Rough figures, taken from calculations and perturbed at random

Within approximate HSE06, substitutional F on the O sublattice beside a F atom occupying an O site in rutile TiO2 (P42/mnm) (remark: sensitive to the host's soft mode) is found to have a CBM-referenced depth of ε(+2/0) of 0.19 eV.
Ti(i)(+2) in Ge (Fd-3m) (diamond-cubic, unpaired electrons: 2) was studied in approximate r2SCAN, where its migration energy (in all three dimensions) equals 0.99 eV.
The N-on-O substitution with one Ga atom in place of a host Sn atom as its nearest neighbour in alpha-SnO (P4/nmm) was studied in approximate HSE06, where its complex binding energy for total charge -2 equals -0.09 eV.
Within approximate HSE06, the +1 state of Al_i in Si (Fd-3m) (diamond-cubic) is found to have an activation energy for migration (at least along [1 0 -1]) of 0.93 eV.
The Ta_Hf-H_i complex in Hf0.5Zr0.5O2 in hafnia's polar orthorhombic form, with Hf and Zr in alternate (001) planes was studied in approximate HSE06 (remark: some electrons of Ta_Hf–H_i(-3) may be the host's own), where its -2/-3 charge-state transition energy above the VBM equals 4.88 eV.
Within approximate r2SCAN, vacancy-mediated C diffusion in Y3Al5O12 (Ia-3d) (garnet, on O's site, paired with a vacancy of O, charge 0) is found to have a long-range migration barrier (in all three dimensions) of 2.68 eV.
The 1NN complex of a vacant Zn site with the Zn vacancy in wurtzite ZnO (P63mc) was studied in approximate HSE06 (remark: the host may rearrange around v_Zn–v_Zn(0)), where its binding energy (positive if they attract) (v_Zn(0) + v_Zn(0) → v_Zn–v_Zn(0)) equals 1.56 eV.
Within approximate HSE06, Ge substituting for Y in bixbyite Y2O3 (remark: some electrons of Ge_Y(-2) may be the host's own) is found to have a (-1/-2) level measured from the valence band maximum of 5.17 eV.
The nearest-neighbour configuration of substitutional Mg on the Al site and an interstitial H atom in rhombohedral perovskite LaAlO3 was studied in approximate HSE06, where its pair binding energy (Mg_Al(-1) + H_i(+1) → Mg_Al–H_i(0)) equals 0.37 eV.
Within approximate HSE06, the Ca_Ga-Hf_Ga complex in β-Ga2O3 is found to have a binding energy (positive if they attract) (Ca_Ga(0) + Hf_Ga(+1) → Ca_Ga–Hf_Ga(+1)) of 0.4 eV.
Substitutional Si on the C sublattice beside a N atom occupying a C site in 4H-SiC was studied in approximate HSE06, where its ε(+1/-1) above the valence band maximum equals 3.17 eV.
H at an interstitial site next to a single Mo atom replacing W in bulk 2H-WS2 was studied in approximate HSE06, where its binding energy with pair and constituents neutral equals 0.3 eV.
Within approximate HSE06, mobile interstitial Al [+3] in bixbyite In2O3 is found to have a migration barrier (in all three dimensions) of 1.79 eV.
The 1NN complex of a vacancy on the O sublattice with the O monovacancy in quartz-type GeO2 was studied in approximate HSE06, where its position of the 0/-1 level above the VBM equals 5.48 eV.
The Zr_La substitutional defect directly beside substitutional N on the O site in hexagonal La2O3 was studied in approximate HSE06 (remark: the host may rearrange around N_O(+2)), where its fixed-charge binding energy for N_O(+2) + Zr_La(+1) → N_O–Zr_La(+3) equals 0.47 eV.
Within approximate HSE06, the 1NN complex of Si at a site normally held by Ga with Al at a site normally held by Ga in wurtzite GaN is found to have a binding energy of the neutral pair of 0.38 eV.
Within approximate HSE06, O on F's site next to a vacancy of F in fluorite CaF2 is found to have an energy released by the reaction O_F(-1) + v_F(+1) → O_F–v_F(0) of 0.54 eV.
The B_C-Si_C complex in diamond was studied in approximate HSE06, where its binding energy (positive if they attract) (B_C(-1) + Si_C(0) + h⁺ → B_C–Si_C(0)) equals 0.82 eV.
B at a site normally held by Si next to the F-on-O substitution in hafnon (HfSiO4) was studied in approximate HSE06, where its binding energy (positive if they attract) (B_Si(0) + F_O(+1) → B_Si–F_O(+1)) equals 0.99 eV.
Within approximate HSE06, mobile interstitial Cu [+1] in ZrO2 (P21/c) (monoclinic) is found to have a migration energy (within the (1 0 0) plane) of 1.84 eV.
Within approximate HSE06, N on O's site next to Ti on Hf's site in monoclinic HfO2 (P21/c) is found to have a thermodynamic -2/-3 level above the valence band of 5.77 eV.
Within approximate HSE06, the Al_Si-F_O pair in α-quartz SiO2 is found to have a binding energy evaluated at mid-gap of 1.88 eV.
Within approximate HSE06, O in place of one As atom in zinc-blende AlAs (F-43m) is found to have a charge transition level (0/-1) below the conduction band minimum of 0.74 eV.
In_Al bound to a nearest-neighbour Al vacancy in the -3 charge state in Al2O3 (θ-phase) was studied in approximate r2SCAN, where its migration barrier (along [0 1 0]) equals 2.19 eV.
Within approximate HSE06, the Cl_Te-V_Cd complex in zinc-blende CdTe (F-43m) is found to have a charge-conserving binding energy for Cl_Te(+1) + v_Cd(0) → Cl_Te–v_Cd(+1) of 0.35 eV.
Cl on S's site next to Cl on S's site in zinc-blende ZnS (F-43m) was studied in approximate HSE06 (remark: the host may rearrange around Cl_S–Cl_S(0)), where its +2/0 thermodynamic level (from VBM) equals 2.8 eV.
Within approximate HSE06, the N_O-Si_Ga pair in InGaZnO4 (P2/m) (an ordered alloy) is found to have a binding energy (positive if they attract) (N_O(+1) + Si_Ga(+1) → N_O–Si_Ga(+2)) of 0.07 eV.
Within approximate HSE06, vacancy-assisted Sr on Sn sites (with V_Sn) [-6] in rutile SnO2 (remark: The guest and the vacancy have formal charges of one sign, so they may repel, and be kept together only by the definition) is found to have an energy barrier for diffusion (excluding formation) (in all three dimensions) of 2.32 eV.
Interstitially diffusing Mn in charge state 0 in BN (zinc-blende, unpaired electrons: 1) was studied in approximate r2SCAN (remark: If the spin changes on the way, to 3 unpaired electrons, the barrier in r2SCAN could be as low as 1.60 eV; If the spin changes on the way, to 3 unpaired electrons, the barrier in HSE06 could be as low as 1.38 eV), where its energy barrier for diffusion (excluding formation) (in all three dimensions) equals 1.64 eV.
A C atom occupying a N site beside Al substituting for Si in sinoite (Si2N2O) was studied in approximate HSE06 (remark: the host may rearrange around Al_Si–C_N(+2)), where its fixed-charge binding energy for Al_Si(+1) + C_N(+1) → Al_Si–C_N(+2) equals 1.86 eV.
Interstitially diffusing C with charge +4 in ZrSiO4 (I41/amd) (zircon-type) was studied in approximate HSE06, where its migration energy (along [0 0 1]) equals 2.24 eV.
Within approximate HSE06, a nearest-neighbor pair of interstitial H and S on the P site in ZB InP is found to have a complex binding energy with E_F at the valence band's top of 0.03 eV.